compound, space group, functional, result
Gd3TcO7, Amm2, ML-r²SCAN, ε∞ 5.4
AgScTe2, R-3m, ML-HSE06, ε∞ 11
CsPCl4, P2/c, ML-r²SCAN, electronic contribution to the dielectric constant from r2SCAN 2.9
Sc3InO6, R-3, ML-HSE06, ε∞ 3.9